* orthorhombic C₂Sc₂Ti (Cmcm): ML-vdW-DF3-opt2 estimated band gap 0.0 eV